Machine-learning estimates, not calculations

estimated HSE06 predicts that Be at an interstitial site in the first coordination shell of the Mo_Hf substitutional defect in m-HfO2 (remark: shallow levels aren't counted) has a +4/+3 thermodynamic level below the CBM of 3.56 eV.